{"compound": "Pd8Pb2As", "space_group": "Pm-3m", "method": "ML-DFT-r2SCAN", "formation enthalpy [eV atom⁻¹]": -0.31}
{"compound": "triclinic CuCo2ZnSc2Zr2", "space_group": "P1", "method": "ML-DFT-r2SCAN", "Drude plasma frequency [eV]": 2.58}
{"compound": "cubic Li4Si23", "space_group": "Pm-3n", "method": "ML-r2SCAN, quasi-harmonic to first order", "r²SCAN orientation-averaged coefficient of linear thermal expansion at room temperature [ppm/°C]": 7.6}
{"compound": "rhombohedral Al6Ru8Cu3Sr2", "space_group": "R-3m", "method": "ML-DFT-PBEsol", "formation enthalpy [eV atom⁻¹]": -0.25}
{"compound": "amorphous Si75B25 oxynitride with 63% N", "method": "ML-DFT-r2SCAN", "remark": "a learned potential made the glass", "zero-frequency dielectric constant": 6.24}
{"compound": "orthorhombic W8AgLa4Na3O32", "space_group": "P212121", "method": "ML-DFT-r2SCAN", "high-frequency dielectric constant": 3.71}
{"compound": "Al0.25Ga0.75As/In0.4375Al0.5625As0.8125P0.1875 heterostructure, (001) orientation, at the in-plane lattice constant of InP", "method": "ML-HSE06+SOC", "remark": "this method failed a lab check", "hole barrier from Al0.25Ga0.75As into In0.4375Al0.5625As0.8125P0.1875 [eV]": 0.38}
{"compound": "Au3Cl8", "space_group": "P21/c", "method": "ML-r2SCAN+rVV10", "remark": "without LO-TO splitting", "highest Γ-point phonon frequency [cm-1]": 379}
{"compound": "Ac3Ta2N5Te2", "space_group": "P63/mmc", "method": "ML-DFT-r2SCAN", "effective mass of holes [m_e]": 0.57}
{"compound": "H-terminated diamond(001)/ScP interface", "method": "ML-r2SCAN with HSE06 band edges", "remark": "this method failed a lab check", "electron Schottky barrier [eV]": 4.43}
{"compound": "tetragonal CoRaBr4", "space_group": "I41/amd", "method": "ML-r2SCAN+U+rVV10", "electron effective mass m* [m_e]": 25.1}
{"compound": "monoclinic HgBi2Te4", "space_group": "C2/m", "method": "ML-r2SCAN+rVV10", "formation enthalpy [eV atom⁻¹]": -0.19}
{"compound": "Sb–Se–S glass (15 at.% Sb, 75 at.% Se and 10 at.% S)", "method": "ML-r2SCAN+D3", "remark": "a learned potential made the glass", "predicted band gap Eg excluding band-tail states [eV]": 1.24}
{"compound": "WS2 monolayer supported on Ni(111)", "method": "ML-r2SCAN+rVV10 with HSE06 band edges", "remark": "this method failed a lab check", "electron Schottky barrier [eV]": 0.82}
{"compound": "cubic W4Ba7KP4O24", "space_group": "P-43m", "method": "ML-DFT-r2SCAN", "shear modulus μ [GPa]": 62}
{"compound": "PtTe2 monolayer supported on 1T-TaS2", "method": "ML-r2SCAN+rVV10", "work of separation without relaxation [J m-2]": 0.32}
{"compound": "monoclinic Ta4Pa2Zr2Mg3GeO24", "space_group": "Cm", "system": "vacant oxygen site", "method": "ML-r2SCAN with HSE06 band edges", "remark": "further charges may be stable", "donor level (0/+1) above Ev [eV]": 4.10}
{"compound": "InAs0.75Sb0.25/Al0.9375Ga0.0625Sb heterostructure, (110) orientation, at the in-plane lattice constant of InAs", "method": "ML-HSE06+SOC", "remark": "this method failed a lab check", "electron barrier from InAs0.75Sb0.25 into Al0.9375Ga0.0625Sb [eV]": 1.20}
{"compound": "spinel CdDy2S4", "system": "(1 1 1) face, from the bulk band edges", "method": "ML-r2SCAN+rVV10", "remark": "4f levels left out", "ionization potential (IP) [eV]": 4.97}
{"compound": "crystalline Mo3TiN4 on amorphous ZrO2", "method": "ML-DFT-r2SCAN", "remark": "a learned potential made the glass; this method failed a lab check", "gate electrode EWF [eV]": 3.80}
{"compound": "CaPbN2", "space_group": "R-3m", "system": "C on N's site", "method": "ML-r2SCAN with HSE06 band edges", "remark": "further charges may be stable", "donor level (0/+1) above Ev [eV]": 0.78}
{"compound": "cubic CrRaNaH6", "space_group": "F-43m", "method": "ML-DFT-r2SCAN", "electron effective mass m* [m_e]": 1.00}
{"compound": "AgMg(110) deposited on HfN(110)", "method": "ML-r2SCAN+rVV10", "remark": "this method failed a lab check", "work of separation W_sep [J m-2]": 2.46}
{"compound": "AgCu2PSe4", "space_group": "I-42m", "system": "N on Se's site", "method": "ML-r2SCAN with HSE06 band edges", "remark": "further charges may be stable", "acceptor level (-1/0) above Ev [eV]": 0.05}